film of Li(110) on Li$_{3}$PO$_{4}$(010) | ML-r2SCAN+rVV10 (remark: this method failed a lab check) | W$_{sep}$: 0.51 J/m²
TiN(001) on Pt2Si(100) (ThH2 structure) | ML-r2SCAN+rVV10 (remark: this method failed a lab check) | W$_{sep}$: 2.00 J/m²